Estimated by a model fitted to DFT

crystal	symmetry	system	theory	result
monoclinic zirconium dioxide	-	C on the Zr site neighboring vanadium in an interstitial position	surrogate HSE06	binding energy (positive if they attract) (Fermi level at the conduction band's bottom) 2.42 eV
polar orthorhombic HfO2	-	nearest-neighbour configuration of Zr on the Hf sublattice and the Be interstitial	ML-HSE06	binding energy of the +2 complex 0.03 eV
ZB GaAs	-	Cu atom occupying a Ga site next to a Sr_Ga substitution	ML-HSE06	pair binding energy at total charge +1 0.56 eV
rutile TiO2	P42/mnm	C replacing an O atom paired with W in place of one Ti atom	ML-HSE06	fixed-charge binding energy (q = 0) 1.19 eV
InGaZnO4	P2/m	Mg_Ga-Si_O complex, an ordered alloy	ML-estimated HSE06	binding energy (attraction positive) for Mg_Ga(-1) + Si_O(0) → Mg_Ga–Si_O(-1) -0.14 eV
β-Ga2O3	-	La on Ga's site next to N on O's site	ML-estimated HSE06	neutral complex dissociation energy -0.35 eV
alpha-quartz SiO2	P3221	P in place of one Si atom next to an extra, interstitial H atom	estimated HSE06	energy lowering upon pairing, P_Si(+1) + H_i(-1) → P_Si–H_i(0) 2.45 eV
Hf0.5Zr0.5O2 in hafnia's polar orthorhombic form, with Hf and Zr in alternate (001) planes	-	one Zn atom in place of a host Zr atom with one Mg atom in place of a host Hf atom as its nearest neighbour	estimated HSE06	fixed-charge binding energy (q = -1) 1.2 eV
zinc-blende InP	F-43m	Mg atom occupying an In site beside B on the In site	ML-estimated HSE06	binding energy of the -1 complex 0.02 eV
wurtzite GaN	-	Br_N-Mn_Ga complex	estimated HSE06	binding energy (positive if they attract) (Fermi level at mid-gap) 1.5 eV
3C-SiC	F-43m	B at a site normally held by Si directly beside Mg occupying one C site	ML-estimated HSE06	association energy for B_Si(-1) + Mg_C(0) → B_Si–Mg_C(-1) 1.93 eV
theta-Al2O3	-	complex of Ge substituting for Al and a Ta_Al substitution	ML-HSE06	association energy for Ge_Al(-1) + Ta_Al(0) → Ge_Al–Ta_Al(-1) 0.74 eV
alpha-SnO	-	substitutional C on the Sn site next to Si at a site normally held by Sn	ML-estimated HSE06	binding energy at E_F = the valence band's top 0.51 eV
bromellite (BeO)	-	P on O's site next to Ta on Be's site	ML-estimated HSE06	binding energy (Fermi level at mid-gap) 2.29 eV
germanium	-	C_i interstitial next to interstitial O	surrogate HSE06	binding energy, neutral complex from neutral partners 1.26 eV
alpha-quartz GeO2	-	Li on Ge's site next to interstitial N	ML-predicted HSE06	defect-pair binding energy for Li_Ge(-1) + N_i(0) → Li_Ge–N_i(-1) 3.58 eV